Estimated by a model fitted to DFT

- tetragonal TiAlN2(001) [rock salt (100)] covered by hexagonal ScB2(10-11): estimated r2SCAN+rVV10 work of separation W_sep 2.62 J/m^2
- RuAl(110) on top of Y2SiO5(−111): estimated r2SCAN+rVV10 (remark: this method failed a lab check: a work of adhesion's change between two substrates) work of separation W_sep 1.22 J/m^2
- cubic Pd16S7(110) covered by tetragonal V8N(110): estimated r2SCAN+rVV10 work of separation W_sep 4.98 J/m^2
- hexagonal VP(10-10) covered by hexagonal PdTe(10-10): estimated r2SCAN+rVV10 work of separation W_sep 1.13 J/m^2
- hexagonal Mg(10-10) covered by monoclinic Ir4Si5(10-1): estimated r2SCAN+rVV10 work of separation W_sep 2.19 J/m^2
- orthorhombic Cs2S3(110) covered by orthorhombic Pd3Te2(110): estimated r2SCAN+rVV10 (remark: this method failed a lab check: work of separation) work of separation W_sep 0.59 J/m^2
- orthorhombic Ca2Si(001) covered by orthorhombic YGe3(010): estimated r2SCAN+rVV10 (remark: this method failed a lab check: work of separation) work of separation W_sep 1.51 J/m^2
- Fm-3m NbN(100) on R-3c Ni3C(10-14): estimated r2SCAN+rVV10 work of separation W_sep 3.35 J/m^2
- cubic VH2(110) covered by tetragonal FePt(100): estimated r2SCAN+rVV10 work of separation W_sep 3.67 J/m^2
- Pm-3m NdCd(110) on P-62m TaN(10-11): estimated r2SCAN+rVV10 work of separation W_sep 2.64 J/m^2
- cubic CaO(100) covered by cubic LaTe(100): estimated r2SCAN+rVV10 (remark: this method failed a lab check: work of separation) work of separation W_sep 0.49 J/m^2
- Fm-3m HfO2(111) on P-3m1 SrMg2Sb2(0001): estimated r2SCAN+rVV10 work of separation W_sep 0.78 J/m^2